| compound | space group | functional | result |
|---|---|---|---|
| InGaP2 (112) (P-4m2) [zincblende (110)]/BiOBr (001) (P4/nmm) junction | - | ML-r²SCAN+rVV10 with HSE06 band edges | valence band offset of InGaP2 with respect to BiOBr 2.4 eV |
| Rh2BiSe | P-6m2 | ML-DFT (r2SCAN) | predicted bandgap 0.0 eV |